# Estimates from a network trained on simulations for possibly hypothetical materials

Calculations on non-crystalline Hf0.37Zr0.33Al0.3O1.66N0.13 with ML-r²SCAN+rVV10 (remark: a learned potential made the glass) yield a formation energy of -3.4 eV/atom.